CsRb7P8F48 [Pmma, No. 51] | ML-r2SCAN+rVV10 | formation energy: -2.99 eV per atom
Hg in Co at 650 K | ML-r²SCAN | free energy of segregation to grain boundaries: -0.71 eV